Estimated by a model fitted to DFT

When I migration by the vacancy mechanism in Ga2O3 (space group C2/m) (β-phase, on O's site, paired with a vacancy of O, charge +3) is calculated with ML-predicted r²SCAN, the migration barrier is 2.74 eV.
When migration of the iron interstitial in SnO (space group P4/nmm, tetragonal) (tetragonal, q=+3) is calculated with ML-predicted r²SCAN, the migration barrier is 0.76 eV.
We ran surrogate r²SCAN on Bi migration by the interstitial mechanism in Al2O3 (space group R-3c) (corundum, charge +1) and found that its migration barrier is 1.82 eV.
We ran ML-r²SCAN on Mn migration by the interstitial mechanism in GaSb (space group F-43m) (zinc-blende, charge 0) and found that its migration barrier is 0.48 eV.
When Se migration by the interstitial mechanism in CaF2 (space group Fm-3m) (fluorite-type, charge 0) is calculated with surrogate r²SCAN, the migration barrier is 0.65 eV.
When migration of the titanium interstitial in YOF (space group R-3m, rhombohedral) (rhombohedral, q=+4) is calculated with ML-predicted HSE06, the migration barrier is 2.18 eV.
We ran ML-estimated r²SCAN on S migration by the vacancy mechanism in CoSi2 (space group Fm-3m) (fluorite-type, on Co's site, paired with a vacancy of Co) and found that its migration barrier is 2.88 eV.
When migration of the palladium interstitial in ordered In<sub>0.5</sub>Ga<sub>0.5</sub>As (space group P-4m2, tetragonal) (ordered zinc-blende, q=+2) is calculated with ML-predicted r²SCAN, the migration barrier is 0.5 eV.
When Nb migration by the vacancy mechanism in Rh (space group Fm-3m) (fcc, on Rh's site, paired with a vacancy of Rh) is calculated with ML-estimated r²SCAN, the migration barrier is 1.8 eV.
When La migration by the vacancy mechanism in Nb (space group Im-3m) (bcc, on Nb's site, paired with a vacancy of Nb) is calculated with ML-r²SCAN, the migration barrier is 1.3 eV.
We ran estimated r²SCAN on vacancy-mediated sulfur diffusion on the tantalum sublattice in TaN (space group P-6m2, hexagonal) (WC-type) and found that its migration barrier is 3.72 eV.
When Pd migration by the interstitial mechanism in HfO2 (space group Pca21) (polar orthorhombic, charge +2) is calculated with surrogate r²SCAN, the migration barrier is 2.28 eV.